crystal, space group, method, remark, estimated band gap [eV]
K3Sb2Sm, P-3m1, ML-HSE06, 4f levels left out, 1.05
Be2Sm6Te12Zn, Imm2, ML-HSE06, 4f levels left out, 1.03
SrAgP, P63/mmc, ML-HSE06, -, 0.87
lithium calcium germanate, I-42m, ML-HSE06, -, 6.22